Estimated by a model fitted to DFT

With ML-estimated HSE06 hybrid DFT, we obtain for a Cl-on-C substitution adjacent to a Ti-on-Si substitution in 4H-silicon carbide an association energy (positive if bound) for Cl_{C}[+] + Ti_{Si}[0] -> (Cl_{C}–Ti_{Si})[+] of 1.56 eV.
With estimated HSE06 hybrid DFT, we obtain for an I substitutional adjacent to a Pd substitutional in diamond cubic silicon (Fd-3m, No. 227) an association energy (positive if bound) for I_{Si}[+] + Pd_{Si}[0] -> (I_{Si}–Pd_{Si})[+] of 1.67 eV.
Calculations on a F-on-N substitution adjacent to a Li interstitial defect in alpha-gallium(III) nitride with ML-HSE06 hybrid DFT yield an association energy (positive if bound) for neutral pair from neutral constituents of 0.44 eV.
With ML-predicted HSE06 hybrid DFT, we obtain for a C-on-Si substitution adjacent to a N interstitial defect in alpha-quartz silicon dioxide an association energy (positive if bound) for C_{Si}[0] + N_{i}[-] -> (C_{Si}–N_{i})[-] of 1.22 eV.
With ML-HSE06 hybrid DFT, we obtain for a Mn-on-Al substitution adjacent to a vanadium interstitial defect in w-aluminum nitride an association energy (positive if bound) for neutral pair from neutral constituents of 3.41 eV.
With ML-estimated HSE06 hybrid DFT, we obtain for an Al-on-Hf substitution adjacent to a Cu interstitial defect in monoclinic hafnium dioxide an association energy (positive if bound) for Al_{Hf}[-] + Cu_{i}[+] -> (Al_{Hf}–Cu_{i})[0] of 1.07 eV.
Calculations on a Cu-on-Zr substitution adjacent to a Ge-on-Zr substitution in m-zirconium oxide with estimated HSE06 hybrid DFT yield an association energy (positive if bound) for Cu_{Zr}[0] + Ge_{Zr}[0] -> (Cu_{Zr}–Ge_{Zr})[0] of 0.64 eV.
Calculations on a Li-on-Cu substitution adjacent to a missing Cu atom in dicopper oxide (Pn-3m, No. 224) with surrogate HSE06 hybrid DFT yield an association energy (positive if bound) for Fermi energy at mid-gap of 0.1 eV.
Calculations on a Zr-on-Al substitution adjacent to a Co interstitial defect in alpha-aluminium oxide with ML-estimated HSE06 hybrid DFT yield an association energy (positive if bound) for neutral pair from neutral constituents of 1.38 eV.
With ML-estimated HSE06 hybrid DFT, we obtain for a Ge-on-Sn substitution adjacent to a N-on-O substitution in rutile stannic oxide an association energy (positive if bound) for Ge_{Sn}[0] + N_{O}[-] -> (Ge_{Sn}–N_{O})[-] of -0.04 eV.
With estimated HSE06 hybrid DFT, we obtain for Hf on Si's site next to Te on N's site in β-Si3N4 (P63/m) an association energy (positive if bound) for Hf_{Si}[0] + Te_{N}[2+] -> (Hf_{Si}–Te_{N})[2+] of 0.73 eV.
With ML-estimated HSE06 hybrid DFT, we obtain for an Ag-on-Ga substitution adjacent to a Te-on-O substitution in β-gallia an association energy (positive if bound) for Ag_{Ga}[0] + Te_{O}[0] -> (Ag_{Ga}–Te_{O})[0] of 2.44 eV.